Learned estimates of DFT results for known or invented materials (not calculations):

Task: estimate the ML-r2SCAN result for Y4GaMg2 [R-3m, #166].
Answer: plasma frequency 2.4 eV

Task: estimate the ML-r²SCAN with HSE06's shift result for amorphous Hf68Ba32 oxide (remark: a learned potential made the glass; this method failed a lab check).
Answer: estimated Tauc gap 5.4 eV

Task: estimate the ML-r2SCAN result for LaFeF6 [Fm-3m].
Answer: shear modulus 28 GPa

Task: estimate the ML model of a learned potential result for melt-quenched amorphous As0.55Te0.45.
Answer: density 5.3 g/cm³

Q: What does ML-r²SCAN+rVV10 give for V2Pd3Te5 (2L) (remark: this method failed a lab check)?
A: The work of separation is 0.41 J/m².

Q: What does ML-r2SCAN give for Sc12PaAlSi4Se4S12 [R3, #146]?
A: The plasma frequency is 1.0 eV.

Q: What does ML-r2SCAN give for SnPO3F [P21/c, #14]?
A: The mean linear thermal expansion at 300 K is 17 ppm/K.

Q: What does ML-r²SCAN+rVV10 give for a PdTa3S6(11-22) slab [P63/mcm, #193]?
A: The surface energy is 1.2 J/m².

Q: What does ML-r2SCAN give for a-SiO2/(Dy,Nd)O_x/a-HfO2 (Dy:Nd = 50:50 in the interlayer) (remark: a learned potential made the glass; this method failed a lab check; the HfO2 is largely crystalline)?
A: The threshold shift is -0.49 V.

Task: estimate the ML-r2SCAN result for Rb2Rh3Te6 [C2/m, #12].
Answer: resistivity at 300 K 232 μΩ cm

Task: estimate the ML-r²SCAN and r²SCAN+rVV10 result for RbSbSe2 [C2/c, #15].
Answer: electronic permittivity 5.8

Task: estimate the ML-r²SCAN with HSE06 band edges result for ScPd on GaAs(110) (remark: this method failed a lab check).
Answer: electron barrier 0.4 eV

Q: What does ML-RPBE give for a Ga2AsS(112) slab [P4/mmm, #123]?
A: The adsorption energy of OH by RPBE is 0.0 eV.

Task: estimate the ML-r2SCAN result for Ag24Se8BrF7 [R3, #146].
Answer: energy of formation -0.5 eV per atom

Q: What does ML-r²SCAN with hybrid band edges give for amorphous Ti0.7In0.3O1.59N0.18 on GaN (remark: a learned potential made the glass; this method failed a lab check)?
A: The electron barrier is 0.3 eV.

Q: What does ML-r2SCAN give for Cs4ZnSb2Si20 [P42/mmc, #131] (temperature: 300)?
A: The mean lattice thermal conductivity with one isotope of each element at 300 K by the Boltzmann equation in r2SCAN is 5 W/(m K).

Q: What does ML-r²SCAN+rVV10 with HSE06 band edges give for a ZnSe(110) (F-43m)/ZnGeP2(110) (I-42d) junction?
A: The valence offset (film less substrate) is -0.6 eV.

Task: estimate the ML-HSE06 result for Ga5S6 [P-3, #147].
Answer: estimated band gap 2.4 eV

Task: estimate the ML-r2SCAN result for the (100) surface of Ag3Zr2F14 [C2/m].
Answer: ionization potential 8.4 eV

Q: What does ML-r²SCAN with HSE06 band edges give for a missing sulfur atom (v_S) in RhSbS [P213, #198] (remark: further charges may be stable)?
A: The transition level above valence band (+1/0) is 0.5 eV.

Task: estimate the ML-r2SCAN result for NbN on 6H-SiC(000-1).
Answer: interface energy -0.1 J/m²

Task: estimate the ML-HSE06 result for Ge on Al's site in AlN [P63mc] (remark: further charges may be stable).
Answer: transition level above valence band (+1/0) 4.8 eV

Q: What does ML-r2SCAN give for a neutral O vacancy in LaVO4 [Cmcm] (O-rich)?
A: The defect formation energy is 5.3 eV.

Task: estimate the ML-r²SCAN+rVV10 result for MoC(10-10) (P-6m2) on ScPt3(110) (Pm-3m) (remark: this method failed a lab check).
Answer: work of separation 4.4 J/m²